These calculated values have been blurred a little, so none is exact

{"compound": "w-aluminum nitride", "system": "Hf–Si complex (Hf_Al–Si_Al)", "method": "approximate HSE06 hybrid DFT", "remark": "the host may rearrange around Hf_Al–Si_Al(-2)", "ε(1−/2−) − E_v [eV]": 5.02}
{"compound": "monoclinic HfO2", "space_group": "P21/c", "system": "Ti on Hf's site next to interstitial O", "method": "approximate HSE06 hybrid DFT", "binding energy (energy released on pairing) for Ti_Hf[0] + O_i[0] → (Ti_Hf–O_i)[0] [eV]": -0.17}